Estimates, from a fitted model

# ML-estimated Young's modulus [gigapascals]; ML-estimated Debye temperature Θ_D [kelvin]
Dy₃NbSe₇ 90 236
Er₆InSn₄PPt₅ 120 233
Al0.784P0.016Co6.32W0.88 270 457
Mn₃Ga₂ 150 392
Nb₃InC 220 340
Y₀.₉₈Mn₀.₀₂Ga₂Co₃ 180 413
Al0.8Co5.688Si0.632W0.88 (space group Pm-3m) 240 409
Pd1.03Rh0.97 240 380
Tb₀.₉Nd₀.₁ 53 163
TlSbO₄ 160 363
Ge₃V₂Al₁₈ 130 422
Mg₀.₂₇Ca₀.₇₃O 200 678
Rb3VO4 (space group I-42m) 31 222
CoZrRu2Sb2 180 312
Sr8Ga26.27Si19.73 90 332
Yb₀.₆₆₇Y₀.₀₃₃₄Er₀.₆₆₇Lu₀.₆₃₃₇Si₂O₇ (space group C2/m) 190 477
MnSiAg₂ 90 246
SrMnAsF 78 295
Na2C2O5 46 412
Mn₀.₉Fe₁.₁AlB₂ 270 669
Mo₀.₁₇Ta₀.₇₉V₀.₀₂Nb₀.₀₂C 490 595
Ti0.88In0.12 (space group P63/mmc) 130 373
Li₂V₈C₉N 340 772
Gd₅Mg₄.₉₆Co₀.₀₄Al₁₂Fe₄Si₆ 150 417
NbTiMo 150 341
Ti₀.₂₈Ta₀.₆₉V₀.₀₃C₀.₇₇Si₀.₂₃ (space group Fm3̄m) 370 493
NbMnPd 190 320
Sc₀.₄Yb₁.₆Ge₂S₇ 61 270
Ce₇Cu₁₆Sn₈ 100 244
NaNdGeS₄ 44 248
Hf₃Ti₈Si₂C₉ 350 648
Cu₂Ga₀.₀₈Ge₀.₉₂Se₃ 55 240